According to ML-r²SCAN, a Ta₃B₄/diamond(100) Schottky contact has an interface energy E_int of 4.46 J/m². According to ML-r²SCAN, OsO2 on Cd2SeTe(001) has an interface energy E_int of -0.13 J/m². At the ML-r²SCAN level, a CuAl₂/AlSb(001) Schottky contact shows an interface energy E_int of 0.99 J/m². At the ML-r²SCAN level, a TaB/SiGe(110) Schottky contact shows an interface energy E_int of 1.72 J/m². According to ML-r²SCAN, Nb2Se3 on 4H-SiC(000-1) has an interface energy E_int of 2.01 J/m². According to ML-r²SCAN, a ZrNi/SiGe(100) Schottky contact has an interface energy E_int of -0.24 J/m². According to ML-r²SCAN, Yb on diamond(111) has an interface energy E_int of 2.67 J/m². According to ML-r²SCAN, Gd3Si5 on CdSe(000-1) has an interface energy E_int of -0.95 J/m². At the ML-r²SCAN level, a VSb₂/ZnO(000-1) Schottky contact shows an interface energy E_int of 0.19 J/m². At the ML-r²SCAN level, WRh3 on AlN(10-10) shows an interface energy E_int of 2.66 J/m². At the ML-r²SCAN level, WP2 on Si(001) shows an interface energy E_int of 1.41 J/m². At the ML-r²SCAN level, a Rh₂Ge/GaP(110) Schottky contact shows an interface energy E_int of 0.48 J/m². At the ML-r²SCAN level, a CoSi/InGaP₂(110) Schottky contact shows an interface energy E_int of 1.70 J/m². At the ML-r²SCAN level, a Zr₂Pd/BeTe(110) Schottky contact shows an interface energy E_int of 0.20 J/m². According to ML-r²SCAN, a ScPt₃/InAlAs₂(001) Schottky contact has an interface energy E_int of 0.58 J/m². According to ML-r²SCAN, a PtCoO₂/GaAs(110) Schottky contact has an interface energy E_int of -1.40 J/m².